Machine-learning estimates, not calculations

Task: estimate the estimated r2SCAN+rVV10 result for Pm-3m YPd3(111) on Fm-3m Na2Se(111) (remark: this method failed a lab check: work of separation).
Answer: work of separation per unit area 0.75 J m⁻²

Q: What does estimated r2SCAN+rVV10 give for Sc₂Se₃ (001)/CaF₂ (110)?
A: The work of separation per unit area is 0.83 J m⁻².